Estimates, from a fitted model

For each compound: ML-estimated band-gap energy [eV]; ML-estimated formation enthalpy [eV/atom]; ML-estimated volume per atom [Å^3]; ML-estimated coefficient of thermal conductivity [W/(m K)]; ML-estimated Debye temperature [K]
K2BaSnS4 = 3.30 -1.5 28.7 1.13 206
WBe2CaO6 = 3.78 -2.8 10.41 3.93 535
K2Te3Ge = 1.15 -0.73 36.9 0.78 140
Cu0.69Fe0.31O = 1.42 -1.1 10.86 5.9 364
Ni2MgO3 = 3.84 -1.9 9.20 15.7 662
Sr2Te5Sb2 = 0.69 -0.9 33.9 0.79 181
NaCr0.98In0.02O2 = 3.20 -2.3 10.17 6.6 650
SnCl1.6S0.4 = 2.96 -1.0 26.3 0.68 176